Ag5ZnAlMg12Y5 (space group Immm) by ML-DFT (r2SCAN) → reflectance at 450 nm 60 %
Sr2YZr3Si6Ag12 (space group C2/m) by ML-DFT (r2SCAN) → reflectance at 450 nm 48 %